Learned estimates of DFT results for known or invented materials (not simulated directly)

Task: estimate the ML-DFT-r2SCAN result for Cu1 F5 Zn2 in C2/c.
Answer: formation energy -2.16 eV/atom

Task: estimate the ML-r2SCAN+rVV10 result for C14H8N2S2 in P2_1/c.
Answer: formation energy 0.11 eV/atom